Approximate values from a learned model for possibly hypothetical materials (not simulated directly)

ML-hybrid DFT (HSE06) run on C16H18N4O4 (space group P-1) finished: estimated energy band gap = 3.59 eV
an ML model of an optimally tuned hybrid with spin-orbit coupling run on Cu2PuO4 (space group C2/m) finished: estimated energy band gap = 2.33 eV
ML-DD-r2SCANH with spin-orbit coupling run on Ba26ScO26N (space group I4mm) finished: estimated energy band gap = 2.71 eV
ML-hybrid DFT (HSE06) run on BaSc2S4 (space group I4/m) finished: estimated energy band gap = 2.62 eV
ML-hybrid DFT (HSE06) run on Y2CdTi2S7 (space group I4/mmm) finished: estimated energy band gap = 0.00 eV
ML-hybrid DFT (HSE06) run on VSnMoPO8 (space group P-1) finished: estimated energy band gap = 1.98 eV
ML-hybrid DFT (HSE06) run on H14C12N3O5 (space group Pmn21) finished: estimated energy band gap = 2.61 eV
ML-hybrid DFT (HSE06) run on Sr4PdTe3 (space group P2/c) finished: estimated energy band gap = 1.37 eV
ML-DD-r2SCANH with spin-orbit coupling run on TiTe7Mo8O32 (space group P1) finished: estimated energy band gap = 1.81 eV
ML-hybrid DFT (HSE06) run on KHgF3 (space group R3c) finished: estimated energy band gap = 2.95 eV
ML-DD-r2SCANH with spin-orbit coupling run on LiZnAlS3 (space group Cm) finished: estimated energy band gap = 5.03 eV
ML-hybrid DFT (HSE06) run on Cs2BaUSe4 (space group P2/m) finished: estimated energy band gap = 2.14 eV
ML-hybrid DFT (HSE06) run on Cs2Te3HfO12 (space group Cm) finished: estimated energy band gap = 3.10 eV
ML-GW (G₀W₀@r2SCAN) run on Pb7PdSn8Te16 (space group Cm) finished: estimated energy band gap = 0.37 eV
ML-hybrid DFT (HSE06) run on Os13H9AlBCl6N (space group P-1) finished: estimated energy band gap = 1.08 eV
ML-hybrid DFT (HSE06) run on CsBrF2 (space group R-3m) finished: estimated energy band gap = 4.83 eV